Machine-learning estimates for real and hypothetical materials.

ZrO2 (zirconia) [P21/c], point defect Si_Zr / ML-DFT-r2SCAN (remark: further charges may be stable) / trap level Et − Ev (+1/0) 0.82 eV
Ra2As2O7 [P-1], point defect Sr_Ra / ML-DFT-HSE06 (remark: further charges may be stable) / trap level Et − Ev (+1/0) 0.86 eV
Ca9CdO10 [C2/m], point defect Ba_Ca / ML-r2SCAN with HSE06 band edges (remark: further charges may be stable) / trap level Et − Ev (+1/0) 0.61 eV
ScOF (scandium oxyfluoride) [P4/nmm], point defect V_O / ML-DD-RSH-CAM (remark: further charges may be stable) / trap level Et − Ev (+1/0) 5.72 eV